Learned estimates of DFT results for real and hypothetical materials (not simulated directly)

With ML-DFT-r2SCAN, we obtain for the amorphous silica–Sc3Ti interface (remark: a learned potential made the glass; this method failed a lab check) an effective gate work function φ_m,eff of 3.34 eV.

With ML-DFT-r2SCAN, we obtain for the amorphous alumina–crystalline cadmium interface (remark: a learned potential made the glass; this method failed a lab check) an effective gate work function φ_m,eff of 4.01 eV.

Calculations on the amorphous hafnium oxide–MoSc interface with ML-DFT-r2SCAN (remark: a learned potential made the glass; this method failed a lab check) yield an effective gate work function φ_m,eff of 3.36 eV.

With ML-DFT-r2SCAN, we obtain for the amorphous zirconia–CuAg interface (remark: a learned potential made the glass; this method failed a lab check) an effective gate work function φ_m,eff of 4.03 eV.

With ML-DFT-r2SCAN, we obtain for the amorphous hafnium oxide–crystalline V3TaC4 interface, with 2 O/nm² at the interface (remark: a learned potential made the glass; this method failed a lab check) an effective gate work function φ_m,eff of 5.06 eV.

With ML-DFT-r2SCAN, we obtain for the amorphous alumina–crystalline MoYC2 interface (remark: a learned potential made the glass; this method failed a lab check) an effective gate work function φ_m,eff of 3.64 eV.

Calculations on the amorphous alumina–MgMo interface with ML-DFT-r2SCAN (remark: a learned potential made the glass; this method failed a lab check) yield an effective gate work function φ_m,eff of 3.41 eV.

Calculations on the amorphous hafnium silicate–Os3Pt interface with ML-DFT-r2SCAN (remark: a learned potential made the glass; this method failed a lab check) yield an effective gate work function φ_m,eff of 4.96 eV.

Calculations on the amorphous alumina–Bi3Ti interface, with 4.5 O/nm² at the interface with ML-DFT-r2SCAN (remark: a learned potential made the glass; this method failed a lab check) yield an effective gate work function φ_m,eff of 4.55 eV.

Calculations on the amorphous zirconia–Sr3Si interface with ML-DFT-r2SCAN (remark: a learned potential made the glass; this method failed a lab check) yield an effective gate work function φ_m,eff of 3.51 eV.

Calculations on CaTl on amorphous Al2O3 with ML-DFT-r2SCAN (remark: a learned potential made the glass; this method failed a lab check) yield an effective gate work function φ_m,eff of 3.36 eV.

Calculations on the amorphous hafnium oxide–Ti3Sr interface with ML-DFT-r2SCAN (remark: a learned potential made the glass; this method failed a lab check) yield an effective gate work function φ_m,eff of 3.24 eV.

Calculations on LaMg on amorphous ZrO2 with 2 O/nm² between them with ML-DFT-r2SCAN (remark: a learned potential made the glass; this method failed a lab check) yield an effective gate work function φ_m,eff of 3.49 eV.

With ML-DFT-r2SCAN, we obtain for crystalline Zr3TiN4 on amorphous ZrO2 with 7 O/nm² between them (remark: a learned potential made the glass; this method failed a lab check) an effective gate work function φ_m,eff of 4.39 eV.

Calculations on crystalline RuWC2 on amorphous HfO2 with ML-DFT-r2SCAN (remark: a learned potential made the glass; this method failed a lab check) yield an effective gate work function φ_m,eff of 4.44 eV.

With ML-DFT-r2SCAN, we obtain for the amorphous hafnium oxide–Cr3Pt interface (remark: a learned potential made the glass; this method failed a lab check) an effective gate work function φ_m,eff of 4.13 eV.

Calculations on the amorphous zirconia–crystalline Mn3MoN4 interface, with 7 O/nm² at the interface with ML-DFT-r2SCAN (remark: a learned potential made the glass; this method failed a lab check) yield an effective gate work function φ_m,eff of 5.06 eV.

With ML-DFT-r2SCAN, we obtain for the amorphous hafnium oxide–largely disordered Be3W interface, with 7 O/nm² at the interface (remark: a learned potential made the glass; this method failed a lab check) an effective gate work function φ_m,eff of 3.90 eV.

With ML-DFT-r2SCAN, we obtain for the amorphous silica–AgIr interface (remark: a learned potential made the glass; this method failed a lab check) an effective gate work function φ_m,eff of 3.96 eV.

Calculations on crystalline Nb3W on amorphous HfO2 with ML-DFT-r2SCAN (remark: a learned potential made the glass; this method failed a lab check) yield an effective gate work function φ_m,eff of 3.80 eV.

With ML-DFT-r2SCAN, we obtain for the amorphous hafnium oxide–crystalline MoNb interface, with 7 O/nm² at the interface (remark: a learned potential made the glass; this method failed a lab check) an effective gate work function φ_m,eff of 4.30 eV.

Calculations on the amorphous silica–AlW interface with ML-DFT-r2SCAN (remark: a learned potential made the glass; this method failed a lab check) yield an effective gate work function φ_m,eff of 3.98 eV.

With ML-DFT-r2SCAN, we obtain for the amorphous alumina–largely disordered Zr3La interface, with 7 O/nm² at the interface (remark: a learned potential made the glass; this method failed a lab check) an effective gate work function φ_m,eff of 3.12 eV.

With ML-DFT-r2SCAN, we obtain for Pt3Rh on amorphous SiO2 (remark: a learned potential made the glass; this method failed a lab check) an effective gate work function φ_m,eff of 5.07 eV.

With ML-DFT-r2SCAN, we obtain for the amorphous alumina–crystalline Ta3OsN4 interface (remark: a learned potential made the glass; this method failed a lab check) an effective gate work function φ_m,eff of 5.01 eV.

With ML-DFT-r2SCAN, we obtain for crystalline TaSiAg2 on amorphous Al2O3 (remark: a learned potential made the glass; this method failed a lab check) an effective gate work function φ_m,eff of 4.15 eV.

With ML-DFT-r2SCAN, we obtain for the amorphous hafnium silicate–crystalline TaVN2 interface, with 2 O/nm² at the interface (remark: a learned potential made the glass; this method failed a lab check) an effective gate work function φ_m,eff of 4.55 eV.

Calculations on crystalline Cu3Pd on amorphous ZrO2 with ML-DFT-r2SCAN (remark: a learned potential made the glass; this method failed a lab check) yield an effective gate work function φ_m,eff of 4.48 eV.

With ML-DFT-r2SCAN, we obtain for the amorphous zirconia–crystalline Nb3Re interface (remark: a learned potential made the glass; this method failed a lab check) an effective gate work function φ_m,eff of 3.76 eV.

Calculations on the amorphous hafnium oxide–largely disordered Ca3Ni interface, with 2 O/nm² at the interface with ML-DFT-r2SCAN (remark: a learned potential made the glass; this method failed a lab check) yield an effective gate work function φ_m,eff of 3.35 eV.

With ML-DFT-r2SCAN, we obtain for the amorphous alumina–AlFe interface, with 2 O/nm² at the interface (remark: a learned potential made the glass; this method failed a lab check) an effective gate work function φ_m,eff of 3.82 eV.

With ML-DFT-r2SCAN, we obtain for the amorphous hafnium silicate–crystalline MoAuC2 interface, with 2 O/nm² at the interface (remark: a learned potential made the glass; this method failed a lab check) an effective gate work function φ_m,eff of 4.72 eV.